Surrogate-model predictions

orthorhombic YGe3 (001) on a tetragonal Rb2HgO2 (001) substrate was studied in ML-estimated r²SCAN+rVV10 (remark: this method failed a lab check: work of separation), where its work of separation (WoS) equals 0.32 J m-2.
Pm-3m Ba3SnO(110) on R-3m Cs2O(10-14) was studied in ML-estimated r²SCAN+rVV10 (remark: this method failed a lab check: work of separation), where its work of separation (WoS) equals 0.64 J m-2.
cubic ZnSe (110) on a rhombohedral Bi2Te3 (0001) substrate was studied in ML-estimated r²SCAN+rVV10, where its work of separation (WoS) equals 0.24 J m-2.
Within ML-estimated r²SCAN+rVV10, orthorhombic Si2N2O (010) on a SiO2 (101) (I-42d) substrate is found to have a work of separation (WoS) of 3.39 J m-2.
monoclinic Cu2GeSe3 (010) on a cubic Li2Te (110) substrate was studied in ML-estimated r²SCAN+rVV10, where its work of separation (WoS) equals 0.39 J m-2.
Fm-3m Cu(100) on I4/mmm TiH2(112) was studied in ML-estimated r²SCAN+rVV10, where its work of separation (WoS) equals 2.26 J m-2.
trigonal Ti3O (0001) on a rhombohedral B13C2 (01-12) substrate was studied in ML-estimated r²SCAN+rVV10, where its work of separation (WoS) equals 6.5 J m-2.
Within ML-estimated r²SCAN+rVV10, rhombohedral SmSI (0001) on a cubic Ge (100) substrate is found to have a work of separation (WoS) of 0.22 J m-2.
Within ML-estimated r²SCAN+rVV10, orthorhombic CsO (011) on a hexagonal AlN (11-20) substrate is found to have a work of separation (WoS) of 0.36 J m-2.
P63/mmc Zn(0001) on Fm-3m Rh(111) was studied in ML-estimated r²SCAN+rVV10, where its work of separation (WoS) equals 4.13 J m-2.
face-centered cubic Pt (100) on a cubic TlBr (110) substrate was studied in ML-estimated r²SCAN+rVV10 (remark: this method failed a lab check: work of separation), where its work of separation (WoS) equals 1.26 J m-2.
Within ML-estimated r²SCAN+rVV10, tetragonal Mo2B (001) on a B32 LiGa (100) substrate is found to have a work of separation (WoS) of 2.75 J m-2.
Within ML-estimated r²SCAN+rVV10, orthorhombic FeAl6 (100) on an orthorhombic GdAlO3 (100) substrate (remark: this method failed a lab check: work of separation) is found to have a work of separation (WoS) of 1.41 J m-2.
Within ML-estimated r²SCAN+rVV10, B2 LiTl (110) on a Cu3Au-type NbIr3 (110) substrate is found to have a work of separation (WoS) of 3.26 J m-2.
P6/mmm MgB2(10-10) on F-43m BN(100) was studied in ML-estimated r²SCAN+rVV10 (remark: this method failed a lab check: work of separation), where its work of separation (WoS) equals 4.17 J m-2.
Within ML-estimated r²SCAN+rVV10, Pm-3m VRh3(100) on P63/mmc MoS2(0001) (remark: this method failed a lab check: work of separation) is found to have a work of separation (WoS) of 2 J m-2.
Cmcm YGe(001) on Fm-3m CoSi2(110) was studied in ML-estimated r²SCAN+rVV10, where its work of separation (WoS) equals 2.42 J m-2.
Within ML-estimated r²SCAN+rVV10, face-centered cubic Pt (111) on a wurtzite-stannite Cu2HgSiS4 (010) substrate (remark: this method failed a lab check: work of separation) is found to have a work of separation (WoS) of 1.51 J m-2.
hexagonal YB2 (10-10) on a hexagonal ZrNi3 (0001) substrate was studied in ML-estimated r²SCAN+rVV10, where its work of separation (WoS) equals 4.58 J m-2.
Fe (110) in contact with TiAl-terminated antiperovskite-structured Ti3AlN (001) was studied in ML-estimated r²SCAN+rVV10 (remark: this method has passed no lab check, and failed one on pairs that react), where its interfacial cleavage energy equals 3.71 J m-2.
cubic ZrB12 (111) on a cubic PrH2 (111) substrate was studied in ML-estimated r²SCAN+rVV10, where its work of separation (WoS) equals 3.06 J m-2.
Within ML-estimated r²SCAN+rVV10, P63/mmc Tc(0001) on Fm-3m K2Te(111) (remark: this method failed a lab check: work of separation) is found to have a work of separation (WoS) of 0.86 J m-2.
Within ML-estimated r²SCAN+rVV10, tetragonal Pt2Si (101) on a hexagonal Co (10-10) substrate is found to have a work of separation (WoS) of 3.36 J m-2.
Within ML-estimated r²SCAN+rVV10, monoclinic TaSb2 (10-1) on an orthorhombic GeSe (100) substrate (remark: this method failed a lab check: work of separation) is found to have a work of separation (WoS) of 0.45 J m-2.